Estimates from a network trained on simulations for materials that may not exist (not calculations)

- amorphous Ba53Al47 oxide: ML-r²SCAN+rVV10 (remark: a learned potential made the glass) Young's modulus 57 GPa
- Bi-II, Pb as a dilute alloying solute: ML-r²SCAN+rVV10 heat of solution from its element 0.06 eV